Estimates from a network trained on simulations.

formula; space group; method; result
Pb4Hf3TiO12 (lead hafnium titanium oxide); P2; ML-HSE06; clamped-ion dielectric permittivity ε(∞) 5.23
LaCdCuP2 (lanthanum cadmium copper phosphide); P3m1; ML-HSE06; clamped-ion dielectric permittivity ε(∞) 13.3
BiMnPO5; Pc; ML-r2SCAN+U and HSE06; clamped-ion dielectric permittivity ε(∞) 3.62
monoclinic Sm2SiO4Te; -; ML-r2SCANh; clamped-ion dielectric permittivity ε(∞) 4.95
Sc4Mn4VSe2S10; Cc; ML-HSE06; clamped-ion dielectric permittivity ε(∞) 7.01
SrBeO2; I-42d; ML-r2SCANh; clamped-ion dielectric permittivity ε(∞) 3.26
MgTiO3; P21/c; ML-r2SCAN; r2SCAN electronic dielectric constant 4.46
SiMo2H8CN4O8; P3m1; ML-r2SCAN; r2SCAN electronic dielectric constant 3.18
Rb2Ni3S4 (rubidium nickel sulfide); Fmmm; ML-r2SCAN; clamped-ion dielectric permittivity ε(∞) 5.98
Ca5As4 (calcium arsenide); Cmce; ML-r2SCAN and r2SCAN+rVV10; clamped-ion dielectric permittivity ε(∞) 8.7
AcScO3; Pca21; ML-r2SCAN; clamped-ion dielectric permittivity ε(∞) 4.48
K3Zn2CdSeS14; P4/nmm; ML-r2SCAN; r2SCAN electronic dielectric constant 4.23
H18C17N4O8; Imm2; ML-HSE06; clamped-ion dielectric permittivity ε(∞) 2.77
PbNi2V2O8 (lead nickel vanadate); Cm; ML-HSE06; clamped-ion dielectric permittivity ε(∞) 4.65
Ga8Se6S3O3; P-1; ML-HSE06; clamped-ion dielectric permittivity ε(∞) 5.14
Zr6Ti4S15 (zirconium titanium sulfide); Pba2; ML-r2SCAN and r2SCAN+rVV10; clamped-ion dielectric permittivity ε(∞) 15.8